Surrogate-model predictions

We ran surrogate r2SCAN+rVV10 on Nb$_{3}$S$_{4}$(11$\bar{2}$0) [P6$_{3}$/m] with a LaBi(100) [Fm$\bar{3}$m] overlayer and found that its work of separation is 0.73 J/m².
We ran surrogate r2SCAN+rVV10 on CoPt(001) [P4/mmm] with a NiAl(110) [Pm$\bar{3}$m] overlayer and found that its work of separation is 3.88 J/m².
When SrO(100) [Fm$\bar{3}$m] with an AlInP$_{2}$(001) [P$\bar{4}$m2] [zincblende (100)] overlayer is calculated with surrogate r2SCAN+rVV10, the work of separation is 0.81 J/m².
When TbHg(111) [Pm$\bar{3}$m] with a Pt$_{2}$Si$_{3}$(0001) [P6$_{3}$/mmc] overlayer is calculated with surrogate r2SCAN+rVV10, the work of separation is 2.89 J/m².
We ran surrogate r2SCAN+rVV10 on Ta$_{2}$Se(001) [P4/nmm] with a Cu$_{3}$Ge(100) [Pmmn] overlayer and found that its work of separation is 0.69 J/m².
We ran surrogate r2SCAN+rVV10 on NbSb$_{2}$(001) [C2/m] with an Ag(111) [Fm$\bar{3}$m] overlayer and found that its work of separation is 1.98 J/m².
We ran surrogate r2SCAN+rVV10 on YCu$_{5}$(10$\bar{1}$0) [P6/mmm] with a MoP(10$\bar{1}$1) [P$\bar{6}$m2] overlayer and found that its work of separation is 3.31 J/m².
We ran surrogate r2SCAN+rVV10 on Cd$_{2}$GeAs$_{4}$(001) [Pnma] with a ZrO$_{2}$(100) [Pca2$_{1}$] overlayer and found that its work of separation is 0.63 J/m².
We ran surrogate r2SCAN+rVV10 on Cr$_{3}$Si(100) [Pm$\bar{3}$n] with a NbB$_{2}$(10$\bar{1}$1) [P6/mmm] overlayer and found that its work of separation is 4.17 J/m².
We ran surrogate r2SCAN+rVV10 on Mg(0001)/SrMoO$_{3}$(110) (remark: this method has passed no lab check, and failed one on pairs that react) and found that its work of separation is 1.48 J/m².
We ran surrogate r2SCAN+rVV10 on Fm-3m VH2(111) on R-3m KLaO2(10-14) (remark: this method failed a lab check: work of separation) and found that its work of separation is 0.61 J/m².
When ScGe$_{2}$(010) [Cmcm] with a Ni(111) [Fm$\bar{3}$m] overlayer is calculated with surrogate r2SCAN+rVV10, the work of separation is 3.66 J/m².
When PtGe(011) [Pnma] with a Tm(0001) [P6$_{3}$/mmc] overlayer is calculated with surrogate r2SCAN+rVV10, the work of separation is 3.7 J/m².
When Pm-3m MgPd(100) on Cc Ga2S3(010) is calculated with surrogate r2SCAN+rVV10 (remark: this method failed a lab check: work of separation), the work of separation is 1.31 J/m².
We ran surrogate r2SCAN+rVV10 on P4/nmm PaAs2(001) on Pm-3m NiAl(110) and found that its work of separation is 1.8 J/m².
When BaF$_{2}$(111) [Fm$\bar{3}$m] with a MgPd(100) [Pm$\bar{3}$m] overlayer is calculated with surrogate r2SCAN+rVV10 (remark: this method failed a lab check: work of separation), the work of separation is 0.64 J/m².
When ZnTe(110) [F$\bar{4}$3m] with a Mo$_{3}$Ge(110) [Pm$\bar{3}$n] overlayer is calculated with surrogate r2SCAN+rVV10 (remark: this method failed a lab check: work of separation), the work of separation is 2.36 J/m².
When YbIn(100) [Pm$\bar{3}$m] with a LaCd(110) [Pm$\bar{3}$m] overlayer is calculated with surrogate r2SCAN+rVV10, the work of separation is 2.04 J/m².
When Ce(001) on MoSi2(101) (molybdenum disilicide structure) is calculated with surrogate r2SCAN+rVV10 (remark: this method has passed no lab check, and failed one on pairs that react), the work of separation is 3.28 J/m².
We ran surrogate r2SCAN+rVV10 on ScNi$_{2}$(100) [Fd$\bar{3}$m] with a TaN(100) [Fm$\bar{3}$m] overlayer and found that its work of separation is 2.42 J/m².
We ran surrogate r2SCAN+rVV10 on Li(110) on Al2SiO5(101) (andalusite structure) (remark: this method failed a lab check: a work of adhesion's change between two substrates) and found that its work of separation is 1.59 J/m².
When Cu$_{2}$ZnSiTe$_{4}$(001) [I$\bar{4}$2m] with a PtSb(10$\bar{1}$1) [P6$_{3}$/mmc] overlayer is calculated with surrogate r2SCAN+rVV10 (remark: this method failed a lab check: work of separation), the work of separation is 1.18 J/m².
We ran surrogate r2SCAN+rVV10 on I4/mcm Ta2Ni(110) on C2/m CuAl(10-1) and found that its work of separation is 4.76 J/m².
When Sr(111)/MoO$_{2}$($\bar{1}$01) is calculated with surrogate r2SCAN+rVV10 (remark: this method has passed no lab check, and failed one on pairs that react), the work of separation is 2.39 J/m².
We ran surrogate r2SCAN+rVV10 on Ba$_{2}$ZrO$_{4}$(001) [I4/mmm] with a Ba$_{2}$MgWO$_{6}$(100) [Fm$\bar{3}$m] overlayer and found that its work of separation is 2.75 J/m².
We ran surrogate r2SCAN+rVV10 on P63/mmc CrSb(0001) on R-3 La4Ti3O12(01-12) (remark: this method failed a lab check: work of separation) and found that its work of separation is 1.79 J/m².
When YGe$_{3}$(010) [Cmcm] with an In(001) [I4/mmm] overlayer is calculated with surrogate r2SCAN+rVV10, the work of separation is 1.63 J/m².
When As$_{2}$S$_{3}$(010) [P2$_{1}$/c] with a MoB(001) [I4$_{1}$/amd] overlayer is calculated with surrogate r2SCAN+rVV10 (remark: this method failed a lab check: work of separation), the work of separation is 1.2 J/m².
We ran surrogate r2SCAN+rVV10 on Ta$_{5}$B$_{6}$(111) [Cmmm] with a VN(100) [Fm$\bar{3}$m] overlayer and found that its work of separation is 2.47 J/m².
We ran surrogate r2SCAN+rVV10 on Pm-3n Cr3Si(100) on Cmcm TaB(111) and found that its work of separation is 4.8 J/m².
We ran surrogate r2SCAN+rVV10 on MgCl$_{2}$(0001) [P$\bar{3}$m1] with a Cu$_{2}$CdSnTe$_{4}$(101) [I$\bar{4}$2m] overlayer and found that its work of separation is 0.12 J/m².
We ran surrogate r2SCAN+rVV10 on Nb$_{4}$AlC$_{3}$(0001) [P6$_{3}$/mmc] with a MoO$_{2}$(10$\bar{1}$) [P2$_{1}$/c] overlayer and found that its work of separation is 3.64 J/m².